{"compound": "C2 Ta1 V1", "space_group": "No. 166", "system": "(10-14) surface plane", "method": "ML-PBEsol", "vacuum work function [eV]": 4.0}
{"compound": "Ga4 In1 La2 Tm1", "space_group": "No. 87", "method": "ML-r2SCAN", "remark": "4f levels left out", "predicted band gap [eV]": 0.0}